# Values estimated by a neural network for possibly hypothetical materials

When Rb2AsS3 (#12) is calculated with ML-r2SCAN, the E_f is -0.93 eV per atom.
We ran ML-r2SCAN+rVV10 on Na2HfSi4CO13 (#24) and found that its E_f is -2.79 eV per atom.
We ran ML-r2SCAN on Tl2MoO4 (#62) and found that its E_f is -1.66 eV per atom.
When CaThSi4 (#216) is calculated with ML-r2SCAN, the E_f is -0.40 eV per atom.
When C24H32Lu2O22 (#2) is calculated with ML-r2SCAN+rVV10, the E_f is -0.86 eV per atom.
We ran ML-r2SCAN on Rb3Cd4F12 (#229) and found that its E_f is -2.52 eV per atom.
We ran ML-r2SCAN on Rb18In9Ge2As17Se (P21) and found that its E_f is -0.63 eV per atom.
When NiSe3Pt2 (#191) is calculated with ML-r2SCAN, the E_f is -0.26 eV per atom.
We ran ML-r2SCAN+rVV10 on La4YON4 (#87) and found that its E_f is -2.01 eV per atom.
When BaAu6Sb4 (#174) is calculated with ML-r2SCAN, the E_f is -0.24 eV per atom.
When Li4Ni2V3Sb3O16 (#8) is calculated with ML-r2SCAN+U, the E_f is -1.99 eV per atom.
When ReFeCo4 (#174) is calculated with ML-r2SCAN, the E_f is 0.11 eV per atom.
When BaAg2InSn (#44) is calculated with ML-r2SCAN, the E_f is -0.39 eV per atom.
When Na2PdIrF8 (P-1) is calculated with ML-r2SCAN, the E_f is -2.10 eV per atom.
When TaMnB2 (#38) is calculated with ML-r2SCAN, the E_f is -0.60 eV per atom.
We ran ML-r2SCAN+rVV10 on ZrCd9Te7S7 (P2/c) and found that its E_f is -0.64 eV per atom.
We ran ML-optB86b-vdW on Pt2SeO (#86) and found that its E_f is -0.31 eV per atom.
When Sr2ZnHgMo4O16 (#81) is calculated with ML-r2SCAN+rVV10, the E_f is -2.26 eV per atom.
We ran ML-r2SCAN+U on MgV4S8 (Imm2) and found that its E_f is -1.09 eV per atom.
When Pb3Y4F18 (I-43m) is calculated with ML-r2SCAN, the E_f is -3.73 eV per atom.
When AcMgRuO6 (#149) is calculated with ML-r2SCAN, the E_f is -2.11 eV per atom.
We ran ML-r2SCAN on TiCuGa (P63/mmc) and found that its E_f is -0.37 eV per atom.
We ran ML-r2SCAN+rVV10 on AlGeBi (R-3m) and found that its E_f is 0.08 eV per atom.
When Ca2CrSiO7·3H2O (#146) is calculated with ML-r2SCAN+rVV10, the E_f is -2.05 eV per atom.
When Sr6AgAu (#148) is calculated with ML-r2SCAN, the E_f is -0.27 eV per atom.
We ran ML-r2SCAN+U on inverse spinel NiGa2O4 (#74) and found that its E_f is -1.92 eV per atom.
We ran ML-r2SCAN on Sr2MnGa6 (#225) and found that its E_f is -0.39 eV per atom.
When InSn2Te4 (#122) is calculated with ML-r2SCAN+rVV10, the E_f is -0.25 eV per atom.
We ran ML-r2SCAN on MgCr2SnSe6 (#146) and found that its E_f is -0.80 eV per atom.
We ran ML-r2SCAN on Ce2MnCrTe8 (#58) and found that its E_f is -0.94 eV per atom.
When Ti3SnCN (#164) is calculated with ML-r2SCAN, the E_f is -1.15 eV per atom.
We ran ML-r2SCAN on Ga12Ge (#148) and found that its E_f is 0.14 eV per atom.